According to ML-HSE06+SOC, the In0.3125Al0.0625Ga0.625P–In0.25Al0.25Ga0.5As heterointerface, strained to InAs (001) (remark: this method failed a lab check) has a CBO (In0.25Al0.25Ga0.5As − In0.3125Al0.0625Ga0.625P) of -0.13 eV. According to ML-HSE06+SOC, the Hg0.4375Zn0.4375Cd0.125Te–ZnCdTe (Zn content 12.5%) heterointerface, strained to CdTe (110) (remark: this method failed a lab check) has a CBO (Zn0.125Cd0.875Te − Hg0.4375Zn0.4375Cd0.125Te) of 0.52 eV. According to ML-HSE06+SOC, the InAsP (P content 87.5%)–Zn0.5Mg0.5Se0.8125Te0.1875 heterointerface, strained to InP (001) (remark: this method failed a lab check) has a CBO (Zn0.5Mg0.5Se0.8125Te0.1875 − InAs0.125P0.875) of 0.63 eV. At the ML-HSE06+SOC level, the In0.0625Al0.8125Ga0.125As–Al0.9375Ga0.0625As0.5625Sb0.4375 heterointerface, strained to GaAs (001) (remark: this method failed a lab check) shows a CBO (Al0.9375Ga0.0625As0.5625Sb0.4375 − In0.0625Al0.8125Ga0.125As) of -0.11 eV.